Machine-learned estimates follow: all values approximate what the named method would give, and none is a calculation or measurement. Some random noise has been added.

The surrogate DFT-r2SCAN data give the segregation energy (negative when the best interface site is more stable than a site inside the semiconductor) for an extra copper atom between lattice sites at the interface that Si (001) forms with amorphous TiO2 (remark: an idealized interface; a learned potential made the glass) as about 0.33 eV.
Note that the surrogate DFT-HSE06 association energy (positive means attraction) for neutral defects for a vacancy–sodium defect pair (V_O–Na_i) in ferroelectric orthorhombic HfO2 is 1.85 eV.
For reference, the surrogate DFT-r2SCAN film-substrate work of separation (including relaxation, with the impurity remaining on the surface where it is more stable) for an overlayer of RuAl (110) on SrHfO3 (001) with hydrogen at an areal density of 7.4 nm^-2 at the buried interface (remark: not checked against measurements) is 0.52 J m-2.
In this work, the interface segregation energy (lowest-energy interface site minus semiconductor bulk site) for sulfur on a host lattice site located at the Ge (001)/Ga boundary (remark: an idealized interface) at the surrogate DFT-r2SCAN level is about -2.98 eV.
The value we adopt for the surrogate DFT-HSE06 binding energy E_b (energy released on pairing) for neutral defects of N on O's site next to interstitial Ag in monoclinic ZrO2 (P21/c) is 3.4 eV.
With exchange and correlation described by surrogate DFT-HSE06, the binding energy (positive if they attract) (between neutral defects) for F on P's site next to interstitial Cu in zinc-blende InP (F-43m) is about 1.3 eV.
The surrogate DFT-HSE06 binding energy of the complex (positive if bound) for neutral pair from neutral constituents for Ca on La's site next to Ge on Al's site in rhombohedral LaAlO3 (R-3c) is 4.63 eV.
For the Al (111)-on-HfSi2 (101) interface carrying 6.7e14 atoms/cm² of fluorine (remark: not checked against measurements), the surrogate DFT-r2SCAN relaxed separation work (lower of the values for leaving the impurity on the film or on the substrate) is about 0.8 J m-2.
The surrogate DFT-HSE06 data give the E_bind for neutral defects (isolated defects minus complex) for N on S's site next to interstitial C in 2H-WS2 (P63/mmc) as about 1.6 eV.
Turning to Pd on Si's site next to Pd on Si's site in diamond cubic Si (Fd-3m), the surrogate DFT-HSE06 binding energy (positive if they attract) (between neutral defects) amounts to 0.4 eV.
The surrogate DFT-HSE06 value of the total association energy (energy released when the vacancy and all dopants come together, all species neutral) for a complex of one vacancy and one Bi and two Be on adjoining lattice sites in Si is 5.5 eV.
